Estimated by a model fitted to DFT

formula & theory & remark & result \\
\hline
magnesium(10-10) grown on SrZn2P2(0001) & ML-predicted r2SCAN+rVV10 & this method failed a lab check: work of separation & work of separation (WoS) 1.01 J/m² \\
titanium monoboride (101) grown on mercury polonide (100) & ML-predicted r2SCAN+rVV10 & - & work of separation (WoS) 3.02 J/m² \\
Cr3C(001) grown on barium oxide (100) & ML-predicted r2SCAN+rVV10 & this method failed a lab check: work of separation & work of separation (WoS) 1.53 J/m² \\
molybdenum monoboride (001) grown on Ir3Ge7(100) & ML-predicted r2SCAN+rVV10 & - & work of separation (WoS) 2.57 J/m² \\
MgPd(110) grown on Zr2Ni(211) & ML-predicted r2SCAN+rVV10 & - & work of separation (WoS) 2.95 J/m² \\
vanadium aluminum carbide (10-10) grown on copper indium diselenide (101) & ML-predicted r2SCAN+rVV10 & this method failed a lab check: work of separation & work of separation (WoS) 1.27 J/m² \\
Pt6Si5(001) grown on zirconium silicon selenide (001) & ML-predicted r2SCAN+rVV10 & - & work of separation (WoS) 0.9 J/m² \\
hexagonal yttrium disilicide (10-11) grown on RbDyO2(0001) & ML-predicted r2SCAN+rVV10 & this method failed a lab check: work of separation & work of separation (WoS) 0.29 J/m² \\
Mo3B2(110) grown on boron phosphide (111)B & ML-predicted r2SCAN+rVV10 & this method failed a lab check: work of separation & work of separation (WoS) 3.22 J/m² \\
Fm-3m Ni(111) on I-42d CuInSe2(103) & ML-predicted r2SCAN+rVV10 & this method failed a lab check: work of separation & work of separation (WoS) 2.1 J/m² \\
silica(100) (P4_12_12) grown on boron arsenide (110) & ML-predicted r2SCAN+rVV10 & - & work of separation (WoS) 2.34 J/m² \\
gallium antimonide (100) grown on Cu2CdSnTe4(001) & ML-predicted r2SCAN+rVV10 & - & work of separation (WoS) 1.24 J/m² \\
Ho2O2Se(0001) grown on hexagonal boron nitride (0001) & ML-predicted r2SCAN+rVV10 & - & work of separation (WoS) 0.26 J/m² \\
zinc thiogallate (100) grown on CaGeN2(110) & ML-predicted r2SCAN+rVV10 & - & work of separation (WoS) 0.51 J/m² \\
rhenium(10-10) grown on aluminum(100) & ML-predicted r2SCAN+rVV10 & - & work of separation (WoS) 4.36 J/m² \\
aluminum(001) on a scandium disilicate (110) substrate & ML-predicted r2SCAN+rVV10 & this method failed a lab check: a work of adhesion's change between two substrates & interfacial cleavage energy 0.65 J/m² \\
Fm-3m Rh(100) on I41/a SrMoO4(001) & ML-predicted r2SCAN+rVV10 & this method failed a lab check: work of separation & work of separation (WoS) 1.19 J/m² \\
Pnma YCuS2(100) on I4/mmm BaO2(110) & ML-predicted r2SCAN+rVV10 & - & work of separation (WoS) 0.65 J/m² \\
P63/mmc Ti3Al(0001) on Fd-3m Mg2GeO4(111) & ML-predicted r2SCAN+rVV10 & this method failed a lab check: work of separation & work of separation (WoS) 3.82 J/m² \\
Fm-3m Pt(100) on Pnma Ru4Si3(001) & ML-predicted r2SCAN+rVV10 & - & work of separation (WoS) 4.38 J/m² \\
molybdenum phosphide (0001) grown on silver bromide (100) & ML-predicted r2SCAN+rVV10 & this method failed a lab check: work of separation & work of separation (WoS) 2.05 J/m² \\
V3Sb(110) grown on BaHfN2(001) & ML-predicted r2SCAN+rVV10 & this method failed a lab check: work of separation & work of separation (WoS) 2.58 J/m² \\
diiridium phosphide (110) grown on yttrium monoselenide (100) & ML-predicted r2SCAN+rVV10 & - & work of separation (WoS) 2.55 J/m² \\
palladium monogermanide (011) grown on Ba4As2O(110) & ML-predicted r2SCAN+rVV10 & this method failed a lab check: work of separation & work of separation (WoS) 1.03 J/m² \\
samarium(0001) grown on ruthenium(0001) & ML-predicted r2SCAN+rVV10 & - & work of separation (WoS) 3.9 J/m² \\
titanium silicon carbide (0001) grown on palladium(100) & ML-predicted r2SCAN+rVV10 & - & work of separation (WoS) 5.39 J/m² \\
TaIr3(100) grown on niobium disilicide (10-10) & ML-predicted r2SCAN+rVV10 & - & work of separation (WoS) 5.41 J/m² \\
aluminum(111) on a PtCoO2(11−20) substrate & ML-predicted r2SCAN+rVV10 & this method has passed no lab check, and failed one on pairs that react & interfacial cleavage energy 3.31 J/m² \\
P21/c Co2Al9(001) on R-3m RbNdO2(0001) & ML-predicted r2SCAN+rVV10 & this method failed a lab check: work of separation & work of separation (WoS) 0.39 J/m² \\
Pm-3n W(100) on P4/mmm FePt(100) & ML-predicted r2SCAN+rVV10 & - & work of separation (WoS) 5.56 J/m² \\
tungsten disulfide (0001) grown on strontium cyanamide (01-12) & ML-predicted r2SCAN+rVV10 & - & work of separation (WoS) 0.38 J/m² \\
Cmcm ScGe(001) on Pm-3m Ni3Si(100) & ML-predicted r2SCAN+rVV10 & - & work of separation (WoS) 3.7 J/m² \\